Values estimated by a neural network for materials that may not exist (not simulated directly).

According to ML-r2SCAN, MgIr<sub>2</sub>Sn<sub>2</sub> (space group Pmmn) has a formation energy of -0.4 eV/atom.